Estimated by a model fitted to DFT

{"compound": "hexagonal Tb(0001)/TiSi2(021) [Cmcm] interface", "method": "estimated r2SCAN+rVV10", "work of interfacial separation [J m-2]": 3.36}